Machine-learning estimates, not calculations

Crystal  Method  Work of separation [J m⁻²]
film of TiSi2(010) (Fddd) on Nb3B2(100)  ML-predicted r²SCAN+rVV10  4.19
film of WSe2(0001) on LaInO3(100)  ML-predicted r²SCAN+rVV10  0.43